Neural-network predictions for materials that may not exist.

ErZn12 in contact with AlSb (001) was studied in ML-r2SCAN meta-GGA, where its interfacial energy equals 0.71 J m-2.
non-crystalline Ge–Sb–Te–Se (22 at.% Ge, 18 at.% Sb, 17 at.% Te and 43 at.% Se) was studied in ML-r2SCAN+D3 (remark: a learned potential made the glass), where its formation energy per atom equals -0.11 eV/atom.